Machine-learning estimates, not calculations

Calculations on a film of MnBi (10-10) on δ-NbN (100) with ML-r²SCAN+rVV10 yield an ideal work of separation of 0.8 J/m2.

With ML-r²SCAN+rVV10, we obtain for a film of PtIn2 (110) on Zr3GeO8 (101) (remark: this method failed a lab check: work of separation) an ideal work of separation of 1.3 J/m2.

Calculations on Fm-3m DyH2(111) on F-43m AlSb(100) with ML-r²SCAN+rVV10 (remark: this method failed a lab check: work of separation) yield an ideal work of separation of 1.3 J/m2.

Calculations on a film of RbHoSe2 (10-14) on Li2Te (111) with ML-r²SCAN+rVV10 yield an ideal work of separation of 0.5 J/m2.

With ML-r²SCAN+rVV10, we obtain for a film of Fe (110) on Sb2Se3 (100) (remark: this method failed a lab check: work of separation) an ideal work of separation of 2 J/m2.

With ML-r²SCAN+rVV10, we obtain for a film of NiGe (011) on TaRu (111) an ideal work of separation of 3.9 J/m2.

With ML-r²SCAN+rVV10, we obtain for a film of CaGeN2 (100) on YN (100) an ideal work of separation of 1.4 J/m2.

Calculations on a film of Cr (110) on tetragonal BaTiO3 (100) with ML-r²SCAN+rVV10 (remark: this method failed a lab check: work of separation) yield an ideal work of separation of 2.5 J/m2.

Calculations on a film of AlF3 (01-12) on ZnAl2S4 (100) with ML-r²SCAN+rVV10 yield an ideal work of separation of 1.3 J/m2.

With ML-r²SCAN+rVV10, we obtain for a film of FeRh (111) on Pb (100) an ideal work of separation of 2.4 J/m2.

With ML-r²SCAN+rVV10, we obtain for a film of Ca (111) on ZrCl2 (0001) (remark: this method failed a lab check: work of separation) an ideal work of separation of 0.3 J/m2.

With ML-r²SCAN+rVV10, we obtain for a film of Zr2Ni (110) on Nb5Se4 (110) an ideal work of separation of 2.3 J/m2.